Estimated by a model fitted to DFT

HfZrO4 [Pc], Be on Hf's site next to F on O's site, an ordered alloy / ML-predicted HSE / binding energy Eb (Be_Hf^{2-} + F_O^{+} ⇌ (Be_Hf-F_O)^{-}, positive means attraction): 1.02 eV
sapphire (Al2O3), defect pair of a substitutional Li impurity at the Al site and a substitutional Ca impurity at the Al site / surrogate HSE / binding energy Eb (neutral pair from neutral constituents, positive means attraction): 1.48 eV
α-quartz SiO2, defect pair of a substitutional Sb impurity at the Si site and a substitutional Li impurity at the Si site / ML-predicted HSE / binding energy Eb (Li_Si^{-} + Sb_Si^{+} ⇌ (Li_Si-Sb_Si)^{0}, positive means attraction): 2.25 eV
monoclinic HfO2, defect pair of interstitial H and a substitutional B impurity at the Hf site / surrogate HSE (remark: shallow levels aren't counted) / (0/+) level relative to the valence band maximum: 0.64 eV